compound, space group, case, functional, ionization potential [eV]
orthorhombic Sr2BiB2AsO8, Pnma, "(001) slab, from the bulk band edges", ML-HSE06 hybrid DFT, 6.07